All values below are estimates from a machine-learned model of what the named method would give, not calculations or measurements. Some random noise has been added.

Property: relaxed separation work; system: Pt(001) bonded to HfSiO4(100) (zircon structure) with 2.6e14 atoms/cm² of S in between (remark: not checked against measurements); ML-predicted r2SCAN value: about 0.1 J/m2.
The ML-predicted r2SCAN prediction for the relaxed work of separation (cost per unit area of detaching the film, with the impurity on the more favourable face) of an interface holding 2.9e14 O atoms per square centimetre between Au(111) and NaF(001) (rock salt structure) (remark: not checked against measurements) is 0.1 J/m2.
Note on fluorite-type CaF2(111) coated with Os(0001), with Si at a coverage of 0.69 ML at the boundary (remark: this method failed a lab check: a work of adhesion's change between two substrates): work of separation (relaxed separated slabs minus the joined interface, per unit area, with the impurity on its preferred side) with ML-predicted r2SCAN+rVV10 is about 0.7 J/m2.
The work of adhesion (energy per area to part the interface into relaxed surfaces, leaving the impurity where the energy is lower) that ML-predicted r2SCAN+rVV10 assigns to the Ag(001)/anti-rutile-type Ti2N(101) interface with B at an areal density of 4.7 nm^-2 (remark: this method has passed no lab check, and failed one on pairs that react) is 2.6 J/m².
Modelling an interface holding F at a dose of 1.4e15 cm^-2 between Sb(0001) and TiSi2(001) (C54 structure) (remark: not checked against measurements) with ML-predicted r2SCAN, one finds that the relaxed film-substrate work of separation is 0.2 J/m².
For the V(110)/MgAl2O4(001) (spinel structure) stack with B at an areal density of 6.9 nm^-2 between the layers (remark: not checked against measurements), the ML-predicted r2SCAN work of separation after relaxation is 1.2 J/m².
For a system consisting of Mo(110)/pseudobrookite-type Ta3N5(110) with 7.1 atoms/nm² of N between film and substrate (remark: this method failed its lab check), the ML-predicted r2SCAN+rVV10 relaxed work of separation (impurity left on the energetically preferred surface) is about 1.55 J/m2.
Our ML-predicted r2SCAN estimate of the impurity-modified work of separation for the In(101)-on-baddeleyite-type ZrO2(111) interface carrying B at an areal density of 12.8 nm^-2 (remark: not checked against measurements) is 0.7 J/m2.
If ML-predicted r2SCAN+rVV10 is used for WO3(001) (monoclinic tungsten trioxide structure) covered first with 1/3 ML of B and then with Co(0001) (remark: this method failed a lab check: a work of adhesion's change between two substrates), the resulting work of separation (relaxed separated slabs minus the joined interface, per unit area, with the impurity on its preferred side) is 1.2 J/m2.
With exchange and correlation described by ML-predicted r2SCAN, the film-substrate work of separation (including relaxation, with the impurity remaining on the surface where it is more stable) for the Ir(111)/wolframite-type MgWO4(010) boundary decorated with C at a dose of 8.0e14 cm^-2 (remark: not checked against measurements) is 0.37 J/m².
The ML-predicted r2SCAN prediction for the relaxed work of separation (cost per unit area of detaching the film, with the impurity on the more favourable face) of the Au(111)/B-ended NbB2(0001) (aluminium diboride structure) interface after the addition of a sheet density of 1.2e15 C atoms per cm² (remark: not checked against measurements) is 0.1 J/m².
We consider the K(110)/LaAlO3(11-20) (rhombohedral perovskite structure) stack with Ti at 2.50 monolayer coverage between the layers (remark: not checked against measurements), for which the ML-predicted r2SCAN relaxed separation energy per unit area is about 0.6 J/m2.
The ML-predicted r2SCAN number for the relaxed separation work (lower of the values for leaving the impurity on the film or on the substrate) of the In(101)-on-SiO2(101) (α-cristobalite structure) interface carrying an amount of N equivalent to 0.22 ML (remark: not checked against measurements) is 0.2 J/m2.
With exchange and correlation described by ML-predicted r2SCAN, the separation energy per unit area (after relaxation, impurity kept on the side that minimizes the energy) for the Pt(111)/SiO2(101) (α-cristobalite structure) boundary decorated with C at 7.3 atoms per nm² (remark: not checked against measurements) is about 0.1 J/m2.
